Estimated by a model fitted to DFT

crystal & system & functional & remark & result \\
\hline
argutite (GeO2) & complex of sulfur at an oxygen site and an extra, interstitial lithium atom & surrogate HSE06 & - & fixed-charge binding energy (q = +3) -0.32 eV \\
monoclinic HfO2 & Al on Hf's site next to Cu on Hf's site & ML-predicted HSE06 & - & binding energy evaluated at mid-gap 0.18 eV \\
monoclinic ZrO2 & extra Na atom between lattice sites paired with a single Nb atom replacing Zr at nearest-neighbour distance & ML-predicted HSE06 & - & energy gain upon Nb_Zr(0) + Na_i(+1) → Nb_Zr–Na_i(+1) 0.18 eV \\
orthorhombic Si2N2O & F on N's site next to S on N's site & ML-estimated HSE06 & shallow levels aren't counted & transition level below conduction band (-1/-3) 0.4 eV \\